## Co₃Ge₄IrSc₂ (P4̄m2)
ML-r²SCAN results
interband ε_2 at 5 eV: 9.1

## K2NaAlSb2 (Pmm2)
ML-r2SCAN+rVV10 results
energy offset of the second conduction band from the first: 0.51 eV

## ILu₇NO₁₂V₃ (I4̄c2)
ML-r2SCAN+U results
FM stabilisation energy against the most favourable competing order: -28 meV per magnetic atom

## Ag₄Ni (I4/m)
ML-r²SCAN results
Pugh ratio (K/G): 3.38

## hexagonal Ta₂AlC(0001)/cubic VH₂(110) interface, lattice match 3
ML-r2SCAN+rVV10 results
Φ(film) − Φ(substrate): 1.25 eV

## Ga7Te10 (R32)
ML-r2SCAN+rVV10 and r2SCAN results
energy-harvesting figure of merit FOM_max: 0.00 GPa

## Ca₃La₄O₉ (R3)
ML-r²SCAN results
longitudinal sound velocity: 5.37 km s⁻¹

## Mo8P5 on α-Ga2O3(0001)
ML-r2SCAN with HSE06 band edges results
remark: this method failed a lab check
Schottky barrier Φ_p: 3.75 eV